Learned estimates of DFT results for possibly hypothetical materials

Q: What does an ML model of a dielectric-dependent hybrid + SOC give for the BiScO3/PbHfO3 interface on BiScO3(001) (remark: this method failed a lab check)?
A: The band offset CBM(PbHfO3) − CBM(BiScO3) is -0.05 eV.

Q: What does ML-r²SCAN give for a (10-1)-oriented surface of Ti2MoC3 (C2/m)?
A: The surface energy γ is 1.52 J/m².